# Approximate values from a learned model for possibly hypothetical materials

crystal; symmetry; method; result
Cs2Rb2LiCd2Te6Pt; Pm, monoclinic; ML-r2SCAN+rVV10 shifted to the HSE06 gap; ideal PCE at 0.5 μm absorber thickness (direct transitions only) 21.3 %
InxGa1−xAs (x = 0.5625)/Al0.6875Ga0.3125As0.625Sb0.375 heterojunction, strained to In0.3125Ga0.6875As (001); -; ML-HSE06+SOC; predicted bandgap of In0.5625Ga0.4375As 0.65 eV
Fe4Ir3Pd3Ru8; P4/mmm, tetragonal; ML-r2SCAN; plasma frequency along the direction where it is highest 4.75 eV
BaAg2SiSe3S; C2, monoclinic; ML-r2SCAN+rVV10; ΔE to next CB 1.52 eV
NaCo2Bi2O8; P2/m, monoclinic; ML-r2SCAN+U; energy change from FM to the most stable non-FM ordering -5 meV per magnetic atom
ZrNbGa4; C2/m, monoclinic; ML-r2SCAN; luminous transmittance of a 10 nm thick film 19.6 %
TiPdNi2; Pmmn, orthorhombic; ML-r2SCAN; resistivity–mean free path product along the best axis 14.7 ×10⁻¹⁶ Ω m²
Ba2ZnAuO3; P3m1; ML-r2SCAN; theoretical density 7.01 g/cm³
HfVAg4; P4/mmm, tetragonal; ML-r2SCAN; D(EF) 0.361 per eV per atom
UIn5Sn; P6_3/mmc, hexagonal; ML-r2SCAN; mean atomic volume 26.4 Å3/atom
Hf2Zr3AlPt18; Pcca, orthorhombic; ML-r2SCAN; D(EF) 0.235 per eV per atom
Cs2Rb4Ag3Br6F3; Fddd, orthorhombic; ML-r2SCAN+rVV10 shifted to the HSE06 gap; n(589 nm) 1.74
EuGa2Te4; P4/nbm, tetragonal; ML-r2SCAN+rVV10; E_coh with spin-orbit coupling 3.30 eV/atom
CuInOF3; Amm2, orthorhombic; ML-HSE06; predicted Eg^dir 4.02 eV
SrMg6Zn2; P4/mmm; ML-r2SCAN; speed of sound (transverse waves) 2.54 km s⁻¹
Sr2Pd6SnP; R-3m, rhombohedral; ML-r2SCAN; ε2 at 1 eV excluding the intraband (Drude) term 21.4